crystal  space group  functional  imaginary relative permittivity (2nk) at 633 nm
ZrSb₁₅Bi₄  P4/mmm  ML-r2SCAN meta-GGA  32
Sr₂In₁₈Si₃Sn₃Pd₇  P-31m  ML-r2SCAN meta-GGA  26
TaRh3Zn2  P4/mmm  ML-r2SCAN meta-GGA  20
SnV₄GeC₂  P-6m2  ML-r2SCAN meta-GGA  18
IrSi₆  Cmmm  ML-r2SCAN meta-GGA  13
Al₇ZnCa₂  P-4m2  ML-r2SCAN meta-GGA  34
CdYAs₂  P4/nmm  ML-r2SCAN meta-GGA  10
Y6CsTe5  C2/m  ML-r2SCAN meta-GGA  5